Machine-learning estimates, not calculations

When P63/mmc TaS2(0001) on P63/mmc Zr(10-11) is calculated with surrogate r²SCAN+rVV10, the work of interfacial separation is 4 J/m^2. We ran surrogate r²SCAN+rVV10 on P63/mcm Y5Ge3(10-10) on Imma Zn2SnO4(100) [spinel (110)] (remark: this method failed a lab check: work of separation) and found that its work of interfacial separation is 3.17 J/m^2. When Pm-3m Ti3AlC(110) on R-3c Ba3W2O9(01-12) is calculated with surrogate r²SCAN+rVV10 (remark: this method failed a lab check: work of separation), the work of interfacial separation is 1.98 J/m^2. When Pm-3m SrHg(111) on Pm-3m ThTe(111) is calculated with surrogate r²SCAN+rVV10, the work of interfacial separation is 2.15 J/m^2. We ran surrogate r²SCAN+rVV10 on a cubic MgPd(110)/half-Heusler HoNiSb(110) stack (remark: this method failed a lab check: work of separation) and found that its work of interfacial separation is 2.21 J/m^2. We ran surrogate r²SCAN+rVV10 on I4/mcm Ta5Si3(110) on Im-3m Ta(110) and found that its work of interfacial separation is 4.59 J/m^2. We ran surrogate r²SCAN+rVV10 on Fm-3m Pb(100) on Fddd TiGe2(010) and found that its work of interfacial separation is 1.17 J/m^2. When TiN(001) on N-ended Ta2N(11−21) (ε-Fe2N structure) is calculated with surrogate r²SCAN+rVV10 (remark: this method has passed no lab check, and failed one on pairs that react), the work of separation (WoS) is 1.68 J/m^2. We ran surrogate r²SCAN+rVV10 on a fcc Pt(111)/L12 VRh3(111) stack and found that its work of interfacial separation is 4.86 J/m^2. We ran surrogate r²SCAN+rVV10 on TiN(001) bonded to V-terminated VB2(0001) (remark: this method has passed no lab check, and failed one on pairs that react) and found that its work of separation (WoS) is 3.18 J/m^2. When a rock-salt ErAs(100)/hexagonal Pt2Si3(10-10) stack is calculated with surrogate r²SCAN+rVV10, the work of interfacial separation is 1.5 J/m^2. We ran surrogate r²SCAN+rVV10 on a δ-NbN(100)/trigonal Er2O2Se(0001) stack (remark: this method failed a lab check: work of separation) and found that its work of interfacial separation is 1.96 J/m^2. We ran surrogate r²SCAN+rVV10 on a cubic Si(110)/orthorhombic SrH2(100) stack and found that its work of interfacial separation is 1.71 J/m^2. We ran surrogate r²SCAN+rVV10 on an orthorhombic BaAg2(112)/tetragonal Nb3B2(110) stack and found that its work of interfacial separation is 2.37 J/m^2. When a trigonal TiSe2(0001)/orthorhombic CoGe2(110) stack is calculated with surrogate r²SCAN+rVV10, the work of interfacial separation is 1.04 J/m^2. When a rhombohedral ZnPdF6(01-12)/hexagonal LiO(11-20) stack is calculated with surrogate r²SCAN+rVV10, the work of interfacial separation is 1.83 J/m^2. When Fd-3m LaPt2(110) on Pm-3m ThTe(110) is calculated with surrogate r²SCAN+rVV10, the work of interfacial separation is 2.72 J/m^2. We ran surrogate r²SCAN+rVV10 on a cubic LaRh2(100)/tetragonal Cu2WS4(001) stack (remark: this method failed a lab check: work of separation) and found that its work of interfacial separation is 1.73 J/m^2. When Pnma Ir2Si(001) on Im-3m V(100) is calculated with surrogate r²SCAN+rVV10, the work of interfacial separation is 5.56 J/m^2. When an orthorhombic Ba2ZnAs2(010)/SnSe(010) [Cmcm] stack is calculated with surrogate r²SCAN+rVV10, the work of interfacial separation is 0.62 J/m^2. We ran surrogate r²SCAN+rVV10 on a spinel ZnCr2O4(100)/delafossite CuCrO2(1-102) stack and found that its work of interfacial separation is 1.47 J/m^2. We ran surrogate r²SCAN+rVV10 on a bcc Nb(110)/cubic ZrRu(110) stack and found that its work of interfacial separation is 4.9 J/m^2. We ran surrogate r²SCAN+rVV10 on a cubic FeNi3(111)/antifluorite Na2O(111) stack (remark: this method failed a lab check: work of separation) and found that its work of interfacial separation is 0.67 J/m^2. When Ag(001) bonded to diamond-type C(110) is calculated with surrogate r²SCAN+rVV10 (remark: this method failed its lab check), the work of separation (WoS) is 2.04 J/m^2. We ran surrogate r²SCAN+rVV10 on a cubic Nb3Ge(100)/tetragonal Cu2ZnSnSe4(100) stack (remark: this method failed a lab check: work of separation) and found that its work of interfacial separation is 2.95 J/m^2. We ran surrogate r²SCAN+rVV10 on P-6m2 ZrTe(10-10) on P-4m2 Ga2AsP(001) [zincblende (100)] (remark: this method failed a lab check: work of separation) and found that its work of interfacial separation is 0.64 J/m^2. We ran surrogate r²SCAN+rVV10 on Au(001) bonded to Sc-terminated ScB2(0001) (remark: this method has passed no lab check, and failed one on pairs that react) and found that its work of separation (WoS) is 3.88 J/m^2. We ran surrogate r²SCAN+rVV10 on an orthorhombic HfSi(001)/orthorhombic Rb2Se3(110) stack (remark: this method failed a lab check: work of separation) and found that its work of interfacial separation is 1.26 J/m^2. We ran surrogate r²SCAN+rVV10 on P4/mmm FePt(101) on R-3m KLaS2(10-14) (remark: this method failed a lab check: work of separation) and found that its work of interfacial separation is 1.09 J/m^2. When a cubic TiN(100)/rhombohedral Ni3S2(10-11) stack is calculated with surrogate r²SCAN+rVV10, the work of interfacial separation is 1.3 J/m^2. When Ir(001) bonded to Y2Si2O7(110) is calculated with surrogate r²SCAN+rVV10 (remark: this method failed a lab check: a work of adhesion's change between two substrates), the work of separation (WoS) is 1.43 J/m^2. When P63/mmc ScTe(10-10) on Im-3m Fe(110) is calculated with surrogate r²SCAN+rVV10, the work of interfacial separation is 1.51 J/m^2.